| crystal | symmetry | system | functional | remark | result |
|---|---|---|---|---|---|
| Hf4OTi2 | C2/m, no. 12 | - | ML-DFT (r2SCAN) | - | plasma frequency 2.81 eV |
| Ca2NiF6 | P-3m1 | - | ML-hybrid DFT (HSE06) | - | clamped-ion dielectric permittivity ε(∞) 2.36 |
| Ir5Rh5Si2Ti2 | P1, no. 1 | - | ML-DFT (r2SCAN) | - | plasma frequency 3.16 eV |
| AlP0.125As0.875/Cd0.5Zn0.5S heterostructure on a (001) GaAs substrate | - | - | ML-HSE06+SOC | this method failed a lab check | band offset CBM(Zn0.5Cd0.5S) − CBM(AlAs0.875P0.125) -0.47 eV |
| AlGeSn | Cmcm | (010) surface | an ML model of the study of adsorption in HSE06 (starting from r2SCAN's structures) | - | HSE06-calculated hydrogen adsorption energy ΔE_H 0.24 eV |
| V3Pt gate electrode on a-HfO2 | - | - | ML-DFT (r2SCAN) | a learned potential made the glass | ideal work of separation with unrelaxed surfaces 3.18 J/m2 |
| Ge in Cu at 800 K | - | - | ML-DFT (r2SCAN) | - | Gibbs free energy of grain boundary segregation -0.38 eV |
| Ba5OSe4 | Immm, no. 71 | - | ML-r2SCAN+rVV10 | without LO-TO splitting | highest-frequency Γ mode without LO–TO splitting 252 cm⁻¹ |
| Ca3OSn | Pm-3m, no. 221 | hydrogen interstitial (H_i) | ML-r2SCAN with HSE06 band edges | further charges may be stable | (0/−) CTL above the VBM 0.23 eV |
| LaN3Ta | P21/c, no. 14 | antisite nitrogen on the lanthanum sublattice (NLa) | ML-hybrid DFT (HSE06) | further charges may be stable | (0/−) CTL above the VBM 1.00 eV |
| Ga2Ag7InSb2 | Cmmm | - | ML-DFT (r2SCAN) | - | plasma frequency 5.61 eV |
| Co4MnSe8 | R-3, no. 148 | - | ML-DFT (r2SCAN) | - | estimated band gap E_g 0.00 eV |
| amorphous SiO2/HfO2 with an oxide layer of 75% Tc and 25% Mg | - | - | ML-DFT (r2SCAN) | a learned potential made the glass; this method failed a lab check; the HfO2 is largely crystalline | Vth change -0.256 V |
| Cu2O3Si | C2/c, no. 15 | - | ML-DFT (r2SCAN) | - | hole effective mass 5.0 mₑ |
| Cs2AgBi | Cmcm | neutral Cs vacancy, Cs-rich | ML-DFT (r2SCAN) | - | E_f 1.72 eV |
| CdF6Pd3 | I4, no. 79 | - | ML-r2SCAN+rVV10 | - | estimated band gap E_g 0.55 eV |